ML estimates for real and hypothetical materials (not calculations):

Calculations on tetragonal Sc5CaAl4 in P4/mmm, No. 123 with ML-r²SCAN yield a formation energy of -0.33 eV per atom.

With ML-r2SCAN+U, we obtain for the (11-20) facet of hexagonal Mg2Ir3O8 in P6_3mc, No. 186 an ionization potential of 5.62 eV.